Approximate values: calculated results with some random noise added.

Evaluating the partition energy (inside In0.5Ga0.5As less inside InP) for Cu as an interstitial at the interface of In0.5Ga0.5As on InP(001) (1.43×10¹⁴ per cm²) with approximate HSE06 gives -0.2 eV.
Q: What is the approximate r2SCAN partition energy (inside AlN less inside GaN) for Sn substituting for Al or Ga at the AlN/GaN(0001) interface (areal density 2.85 × 10¹⁴ cm⁻²)? A: 0.43 eV.
Question: For P in place of Ge or Si at the interface of Ge on Si0.25Ge0.75(001) (1.59×10¹⁴ per cm²) (remark: the alloy is an ordered stand-in), what is the partition energy (inside Ge less inside Si0.25Ge0.75) in approximate HSE06? Answer: about 0.09 eV.
Using approximate HSE06, we find that the partition energy (inside Si0.75Ge0.25 less inside Si) for interstitial Li at the Si0.75Ge0.25/Si(001) interface (areal density 1.69 × 10¹⁴ cm⁻²) (remark: the alloy is an ordered stand-in) is -0.1 eV.
With approximate r2SCAN, the partition energy (inside AlN less inside GaN) for AlN on GaN(0001) with Cu incorporated interstitially at the interface (areal density 2.85 × 10¹⁴ cm⁻²) is about 0.97 eV.
When zinc occupying Ge or Si lattice sites at the interface of Si0.75Ge0.25 on (001)-oriented silicon (areal density 1.69 × 10¹⁴ cm⁻²) (remark: the alloy is an ordered stand-in) is treated with approximate r2SCAN, the partition energy (inside Si0.75Ge0.25 less inside Si) is -0.3 eV.
For tellurium occupying Ge or Si lattice sites at the interface of Si0.75Ge0.25 on (001)-oriented silicon (areal density 1.69 × 10¹⁴ cm⁻²) (remark: the alloy is an ordered stand-in), approximate r2SCAN gives the partition energy (inside Si0.75Ge0.25 less inside Si) as -0.06 eV.
This section concerns Pb in place of Ge or Si at the interface of Ge on Si(001) (1.69×10¹⁴ per cm²), whose partition energy (inside Ge less inside Si) in approximate HSE06 is about -0.11 eV.
Using approximate r2SCAN, we find that the partition energy (inside Si0.5Ge0.5 less inside Si) for tin occupying Ge or Si lattice sites at the interface of Si0.5Ge0.5 on (111)-oriented silicon (areal density 1.95 × 10¹⁴ cm⁻²) (remark: the alloy is an ordered stand-in) is about 0.1 eV.
If you need the partition energy (inside GaP less inside Si) for Na as an interstitial at the interface of GaP on Si(001) (1.69×10¹⁴ per cm²), approximate r2SCAN gives 0.1 eV.
Next is interstitial Cu at the Si0.5Ge0.5/Si(111) interface (areal density 1.95 × 10¹⁴ cm⁻²) (remark: another sort of site lies lower; the alloy is an ordered stand-in), where approximate r2SCAN puts the partition energy (inside Si0.5Ge0.5 less inside Si) at about 0.18 eV.
Evaluating the partition energy (inside In0.5Ga0.5As less inside InP) for Cd in place of Ga or In at the interface of In0.5Ga0.5As on InP(001) (1.43×10¹⁴ per cm²) with approximate HSE06 gives about -0.35 eV.
Q: What is the approximate HSE06 partition energy (inside Si0.75Ge0.25 less inside Si) for indium occupying Ge or Si lattice sites at the interface of Si0.75Ge0.25 on (001)-oriented silicon (areal density 1.69 × 10¹⁴ cm⁻²) (remark: the alloy is an ordered stand-in)? A: about -0.3 eV.
This section concerns Fe substituting for Al or Ga at the AlN/GaN(0001) interface (areal density 2.85 × 10¹⁴ cm⁻²), whose partition energy (inside AlN less inside GaN) in approximate r2SCAN is about -0.2 eV.
Approximate HSE06 predicts the partition energy (inside In0.5Al0.5As less inside In0.5Ga0.5As) for Sn in place of Al, Ga or In at the interface of In0.5Al0.5As on In0.5Ga0.5As(001) (1.44×10¹⁴ per cm²) to be -0.06 eV.
Within approximate r2SCAN, the partition energy (inside Si less inside Si0.75Ge0.25) for Pb_Ge or Pb_Si at the interface between Si and the Si0.75Ge0.25(001) substrate (areal density 1.66 × 10¹⁴ cm⁻²) (remark: the alloy is an ordered stand-in) comes to about -0.12 eV.
The short answer is that the approximate HSE06 partition energy (inside In0.25Ga0.75As less inside GaAs) for Be substituting for Ga or In at the In0.25Ga0.75As/GaAs(001) interface (areal density 1.56 × 10¹⁴ cm⁻²) is 0.00 eV.
For reference, the approximate HSE06 partition energy (inside Al0.25Ga0.75N less inside GaN) for B substituting for Al or Ga at the Al0.25Ga0.75N/GaN(0001) interface (areal density 2.85 × 10¹⁴ cm⁻²) is about -0.13 eV.
